Learned estimates of DFT results for possibly hypothetical materials (not first-principles results).

* Fe14PdAl (P4/mmm): ML-r2SCAN G 62 GPa
* ordered HfFeGe0.5Si0.5 (Pmma): ML-r2SCAN G 87 GPa